Machine-learning estimates, not calculations

| Formula | Theory | Remark | Work of separation [J/m^2] |
|---|---|---|---|
| cubic TiW (111) [bcc (111)]/orthorhombic Sr<sub>2</sub>Nb<sub>2</sub>O<sub>7</sub> (010) interface | estimated r2SCAN+rVV10 | this method failed a lab check: work of separation | 2.62 |
| hexagonal K<sub>3</sub>P (10-10)/hexagonal MoSe<sub>2</sub> (0001) interface | estimated r2SCAN+rVV10 | - | 0.38 |
| anti-ThCr2Si2-type Gd<sub>2</sub>BiO<sub>2</sub> (103)/tetragonal Hf<sub>5</sub>Te<sub>4</sub> (110) interface | estimated r2SCAN+rVV10 | - | 1.13 |
| cubic HfRu (110)/orthorhombic LaInO<sub>3</sub> (100) interface | estimated r2SCAN+rVV10 | this method failed a lab check: work of separation | 3.29 |
| tetragonal BaSrTi<sub>2</sub>O<sub>6</sub> (110) [perovskite (100)]/tetragonal AlInP<sub>2</sub> (112) [zincblende (110)] interface | estimated r2SCAN+rVV10 | - | 0.97 |
| P6/mmm ScB2(10-11) on Fd-3m ZrMo2(111) | estimated r2SCAN+rVV10 | - | 4.55 |
| I-4 Zr3Te(100) on Pnma PtGe(001) | estimated r2SCAN+rVV10 | - | 3.14 |
| L10 MnPt (110)/tetragonal Ir<sub>3</sub>Si (110) interface | estimated r2SCAN+rVV10 | - | 5.12 |
| emplectite BiCuS<sub>2</sub> (001)/trigonal MgBr<sub>2</sub> (0001) interface | estimated r2SCAN+rVV10 | - | 0.18 |
| cubic Nb<sub>3</sub>Ge (110)/cubic CuCl (110) interface | estimated r2SCAN+rVV10 | this method failed a lab check: work of separation | 2.55 |
| fcc Cu (110)/orthorhombic PtGe<sub>2</sub> (101) interface | estimated r2SCAN+rVV10 | - | 2.49 |
| F-43m YPtSb(110) on Fm-3m NaI(100) | estimated r2SCAN+rVV10 | - | 0.48 |
| hexagonal Ta<sub>5</sub>N<sub>6</sub> (10-10)/rock-salt NaI (100) interface | estimated r2SCAN+rVV10 | this method failed a lab check: work of separation | 0.84 |
| tetragonal TiAl (110)/orthorhombic K<sub>2</sub>PtS<sub>2</sub> (011) interface | estimated r2SCAN+rVV10 | this method failed a lab check: work of separation | 0.7 |
| Fddd TiGe2(010) on Fm-3m Ir(111) | estimated r2SCAN+rVV10 | - | 3.81 |
| cubic CdS (110)/rhombohedral LiCoO2 (10-14) stack | estimated r2SCAN+rVV10 | - | 0.84 |
| fcc Co (111)/hexagonal Mg (0001) interface | estimated r2SCAN+rVV10 | - | 2.68 |
| Zr (0001)/YF<sub>3</sub> (001) interface | estimated r2SCAN+rVV10 | this method failed a lab check: a work of adhesion's change between two substrates | 1.37 |
| trigonal La<sub>2</sub>O<sub>3</sub> (01-11)/cubic GaAs (111)B interface | estimated r2SCAN+rVV10 | - | 0.9 |
| rhombohedral Sb<sub>2</sub>Te<sub>2</sub>Se (0001)/trigonal SnS<sub>2</sub> (0001) interface | estimated r2SCAN+rVV10 | - | 0.24 |
| I4/mcm Hf2Ge(211) on I4/mmm NbPd3(101) | estimated r2SCAN+rVV10 | - | 4.08 |
| Chevrel-phase Mo<sub>3</sub>Te<sub>4</sub> (01-12)/cubic TmAu (110) interface | estimated r2SCAN+rVV10 | - | 1.66 |
| Ga (010)/CoSi (110) interface | estimated r2SCAN+rVV10 | this method has passed no lab check, and failed one on pairs that react | 2.17 |
| hexagonal MoSe<sub>2</sub> (0001)/orthorhombic PdF<sub>4</sub> (100) interface | estimated r2SCAN+rVV10 | - | 0.82 |
| hexagonal ZrNi<sub>3</sub> (10-10)/tetragonal AgGaS<sub>2</sub> (110) interface | estimated r2SCAN+rVV10 | this method failed a lab check: work of separation | 2.43 |
| hexagonal NbSi<sub>2</sub> (10-10)/antifluorite K<sub>2</sub>Te (110) interface | estimated r2SCAN+rVV10 | this method failed a lab check: work of separation | 0.87 |
| Fm-3m HfB12(110) on Cmcm Fe3Al2Si4(010) | estimated r2SCAN+rVV10 | - | 3.99 |
| Fm-3m ZrN(100) on P4/mmm PdHg(101) | estimated r2SCAN+rVV10 | - | 2.08 |
| Na (110)/ε-TaN-structured TaN (11−20) interface | estimated r2SCAN+rVV10 | this method has passed no lab check, and failed one on pairs that react | 1.3 |
| rhombohedral Sr<sub>2</sub>NBr (10-14)/orthorhombic InS (010) interface | estimated r2SCAN+rVV10 | - | 1.08 |
| tetragonal NbAs (001)/rhombohedral PdCoO<sub>2</sub> (01-12) interface | estimated r2SCAN+rVV10 | - | 3.81 |
| P6222 TaGe2(10-10) on Cmcm CrB(021) | estimated r2SCAN+rVV10 | - | 4.13 |